Estimates, from a fitted model

For each compound: ML-estimated forbidden gap [eV]; ML-estimated thermal conductivity [W/(m K)]; ML-estimated melting point [K]
CsIn0.06W1.94O6 = 2.88 2.03 1421
Sr2Ni0.89Mg0.11WO6 = 3.18 2.91 2190
PrOFe0.8Ca0.2S2 = 0.91 1.90 1520
Nd0.4Sr0.6NiO2 = 1.39 3.33 1837
PbSrSO4F2 = 4.89 0.94 1109
Yb1.2La0.8Se3 = 1.32 0.97 1763
Ce4Ag10Hg2S13 = 1.50 0.448 1258
BaH18B4O16 (P-1, No. 2) = 6.65 1.51 572
Ge0.14Pb0.9Se0.86S0.1 = 0.37 0.60 1067
P-1 TaSe2Cl6 = 2.14 1.09 495
Ba3In3Ag9Mo2S16 = 1.65 0.385 1196
SrGeSe3 = 2.04 0.84 1094
Ba4HgSe5 = 2.30 0.82 1562
Zn2Ni0.92Cu0.08O2 = 1.73 6.1 1544
CsNiI2.7Cl0.3 = 1.53 0.53 924
SnZn0.04Cd0.96S3 = 2.02 1.29 1088
Cs2HgGe3Se8 = 2.17 0.458 881
TbFeS3 = 0.78 1.71 1477
Fe2Mo3S8 = 0.57 5.0 1421
Sr0.7Ba0.3K4Sb2 = 1.14 0.73 1069
RbEuSbO3 (P2_1/c, No. 14) = 1.77 1.42 1256
K0.3Li0.7BaB5O9 = 5.41 2.37 1123
Zn0.9Mg0.1Se = 2.77 5.3 1609
CdTe0.94Se0.06 = 1.45 2.97 1302
Sr0.15Ca0.85NbNO2 = 2.22 2.67 1822
Li2ZnN4O8 = 3.11 1.64 587
CrSb3Se8 = 0.65 0.97 873
Sn0.95Ca0.05S = 1.17 1.09 1062
KPbBr3 = 2.89 0.348 669
Cu0.95Co0.05Cl3.1 = 1.78 1.49 383
MnGa1.98V0.02Cl8 = 4.57 1.16 485
SSe2 = 2.08 1.67 458